Machine-learning estimates, not calculations

Al2O3 in R-3c, interstitial Se atom carrying total charge 0, corundum
functional: ML-estimated r2SCAN
migration barrier: 1.61 eV